Learned estimates of DFT results

ML-r2SCAN with HSE06 band edges run on barium germanate (space group No. 166), barium self-interstitial, in the growth that favours it most (remark: further charges may be stable) finished: formation energy with Fermi level in mid gap = 7.97 eV
ML-HSE06 + spin-orbit coupling run on Al0.625Ga0.375P0.375Sb0.625/Hg0.0625Zn0.875Cd0.0625Se0.4375Te0.5625 on InP(110) (remark: this method failed a lab check) finished: hole barrier from the first layer into the second = 0.48 eV
ML-r2SCAN with HSE06 band edges run on HfSi2 on CdSe(10-10) (remark: this method failed a lab check) finished: electron barrier = -0.20 eV
ML-r2SCAN run on Sr3Ca electrode on a-ZrO2 (remark: a learned potential made the glass; this method failed a lab check) finished: effective work function = 3.52 eV
ML-r2SCAN run on crystalline Re3Cr electrode on a-HfO2 (remark: a learned potential made the glass) finished: unrelaxed work of separation = 2.46 J/m²
ML-r2SCAN run on Al4PbBaB4O14 (space group No. 38) finished: estimated band gap = 5.12 eV
ML-r2SCAN run on Zn2CdMgAs4 (space group No. 5), at 300 K finished: isotopically pure lattice thermal conductivity = 2.10 W/(m K)
ML-r2SCAN with HSE06's shift run on amorphous Si58Nb29Se13 oxide (remark: a learned potential made the glass; this method failed a lab check) finished: estimated Tauc gap = 4.57 eV
ML-r2SCAN run on Tl dissolved in Ag at 450 K finished: free energy of segregation to grain boundaries = -0.27 eV
ML-r2SCAN run on 21.2La2O3–41.2GeO2–37.6ZrO2 glass (mol%) (remark: a learned potential made the glass) finished: static dielectric constant = 17.9
ML-r2SCAN run on Sr0.55Ge0.45O1.019N0.287 glass (remark: a learned potential made the glass) finished: formation energy = -2.29 eV/atom
ML-r2SCAN run on HfTi2Ag (space group P4/mmm), (110) surface finished: work function = 3.92 eV
ML-r2SCAN+D3 run on Si15Sb16Ge10Se48S11 glass (remark: a learned potential made the glass) finished: formation energy = -0.28 eV/atom
ML-r2SCAN run on crystalline W3HfC4 electrode on a-HfSiO4 (remark: a learned potential made the glass; this method failed a lab check) finished: effective work function = 4.37 eV
an ML model of a dielectric-dependent hybrid + spin-orbit coupling run on PbSnO3/BaSn0.5Ge0.5O3 on BaSnO3(001) (remark: this method failed a lab check) finished: electron barrier from the first layer into the second = -1.82 eV
ML-r2SCAN+rVV10 run on 34TiO2–34HfO2–24SiO2–8SrO glass (mol%) (remark: a learned potential made the glass) finished: Young's modulus = 102 GPa